# Learned estimates of DFT results for real and hypothetical materials

| Formula | Symmetry | Method | Reflectivity for light of wavelength 450 nm [%] |
|---|---|---|---|
| tetragonal PdCo<sub>2</sub>Zn | I-4m2 | ML-r2SCAN | 57.9 |